CaCu$_2$(BO$_3$)$_2$ [I$\bar{4}$2m, #121], T = 300 K
functional: ML-r2SCAN+U
phonon thermal conductivity of the isotopically pure crystal: 2.11 W/(m·K)

Li2Sn(OH)6 [P21/c], at 300 K
functional: ML-r²SCAN
phonon thermal conductivity of the isotopically pure crystal: 4.7 W/(m·K)

epsilon-lutetium sesquisulfide, temperature: 300
functional: ML-r²SCAN
directionally averaged lattice thermal conductivity κ$_l$ at 300 K for a monoisotopic composition (Peierls–Boltzmann equation, r2SCAN): 6.8 W/(m·K)

magnesium cadmium telluride MgCd$_3$Te$_8$ [P$\bar{1}$, #2], T = 300 K
functional: ML-r2SCAN+rVV10
phonon thermal conductivity of the isotopically pure crystal: 0.75 W/(m·K)

rubidium manganese chloride Rb$_2$MnCl$_6$ [Fm$\bar{3}$m, #225], T = 300 K
functional: ML-r2SCAN+U+rVV10
phonon thermal conductivity of the isotopically pure crystal: 0.98 W/(m·K)

strontium calcium telluride Sr$_4$CaTe$_5$ [I4/m, #87]
functional: ML-r²SCAN
directionally averaged lattice thermal conductivity κ$_l$ at 300 K for a monoisotopic composition (Peierls–Boltzmann equation, r2SCAN): 7.3 W/(m·K)

FeSiS$_3$ [I$\bar{4}$2d, #122], temperature: 300
functional: ML-r2SCAN+rVV10
directionally averaged lattice thermal conductivity κ$_l$ at 300 K for a monoisotopic composition (Peierls–Boltzmann equation, r2SCAN): 8.2 W/(m·K)

GaGe$_3$N$_5$ [P1, #1], T = 300 K
functional: ML-r²SCAN
phonon thermal conductivity of the isotopically pure crystal: 66 W/(m·K)

lithium calcium yttrium sulfide LiCaYS$_3$ [C2/m, #12], temperature: 300
functional: ML-r2SCAN+rVV10
directionally averaged lattice thermal conductivity κ$_l$ at 300 K for a monoisotopic composition (Peierls–Boltzmann equation, r2SCAN): 3.7 W/(m·K)

HgAlBS$_4$ [I$\bar{4}$, #82]
functional: ML-r²SCAN
directionally averaged lattice thermal conductivity κ$_l$ at 300 K for a monoisotopic composition (Peierls–Boltzmann equation, r2SCAN): 2.96 W/(m·K)

CaCeReH6 [F-43m], temperature: 300
functional: ML-r²SCAN
directionally averaged lattice thermal conductivity κ$_l$ at 300 K for a monoisotopic composition (Peierls–Boltzmann equation, r2SCAN): 8.9 W/(m·K)

Ca$_5$TeSe$_4$ [R$\bar{3}$m, #166], T = 300 K
functional: ML-r2SCAN+rVV10
phonon thermal conductivity of the isotopically pure crystal: 7.5 W/(m·K)